PtBi contact to GaAs(001) / ML-r2SCAN / interface energy E_int 0.62 J/m^2
Au2Ga on AlN(0001) / ML-r2SCAN / interface energy E_int 1.32 J/m^2